Compound; Space group; Method; ε_∞
CdCl4Na2; No. 55; ML-r²SCAN; 2.81